# ML estimates for possibly hypothetical materials

Calculations on In2MoO5 (space group P2/c) with ML-DFT (r2SCAN) yield an estimated band gap of 0.2 eV.